Surrogate-model predictions

CaO(001)–Pt(111) interface by ML-predicted r2SCAN+rVV10 (remark: this method failed a lab check: a work of adhesion's change between two substrates) → W_sep 1.18 J/m^2
film of cubic MgAg(111) on tetragonal YB4(100) by ML-predicted r2SCAN+rVV10 → W_sep 2.24 J/m^2
film of tetragonal Pd4S(001) on trigonal La2O2S(0001) by ML-predicted r2SCAN+rVV10 (remark: this method failed a lab check: work of separation) → W_sep 1.42 J/m^2
film of hexagonal NbGe2(10-10) on monoclinic LuTaO4(010) by ML-predicted r2SCAN+rVV10 (remark: this method failed a lab check: work of separation) → W_sep 1.06 J/m^2
film of orthorhombic TiSi(001) on tetragonal GdVO4(100) by ML-predicted r2SCAN+rVV10 (remark: this method failed a lab check: work of separation) → W_sep 1.41 J/m^2
film of cubic ScPt(110) on cubic InP(110) by ML-predicted r2SCAN+rVV10 (remark: this method failed a lab check: work of separation) → W_sep 1.95 J/m^2
film of hexagonal La(0001) on cubic ZrMo2(100) by ML-predicted r2SCAN+rVV10 → W_sep 3.05 J/m^2
film of tetragonal VNi3(101) on cubic LaSe(100) by ML-predicted r2SCAN+rVV10 → W_sep 2.4 J/m^2
film of tetragonal W5Si3(110) on tetragonal CuAlTe2(110) by ML-predicted r2SCAN+rVV10 (remark: this method failed a lab check: work of separation) → W_sep 2.14 J/m^2
film of orthorhombic LaYO3(110) on tetragonal CuInSe2(103) by ML-predicted r2SCAN+rVV10 → W_sep 1.06 J/m^2
film of tetragonal Nb4N5(100) on orthorhombic Ba2ZnAs2(010) by ML-predicted r2SCAN+rVV10 (remark: this method failed a lab check: work of separation) → W_sep 0.99 J/m^2
film of rhombohedral PtCoO2(01-12) on cubic LuRh2(111) by ML-predicted r2SCAN+rVV10 → W_sep 3.31 J/m^2